Estimates, from a fitted model

Each compound, then its ML-estimated volume per atom [Å^3]
U2Si5Ru3 is 16.01
AmNaRb2Cl6 is 30.6
U3Si2B2 is 16.11
Th2Ni2P3 is 17.74
NpSbTe (P4/nmm) is 28.2
UN0.98O0.02 is 14.42
AgTlThSe3 is 27.7
ThSi0.8Ti0.2O4 is 13.32
SrThAs2S8 is 24.9
KNp3I4O7 is 24.1
Cd6P2Sb4U is 26.4
Pa3Si2P4 is 19.89
AmBr3 is 29.6
Ba4Ag2Na2U is 40.8
Cu3UO6 (P21) is 12.29
Mg0.16Pa2Ni3.84O9 is 11.63